Compound  Symmetry  System  Functional  Work function [eV]
WMo3N4  Cmc21  (010) surface  ML-r2SCAN meta-GGA  4.7
nickel palladium telluride Ni2Pd6Te  I4/mmm, No. 139  (101) surface  ML-r2SCAN meta-GGA  4.7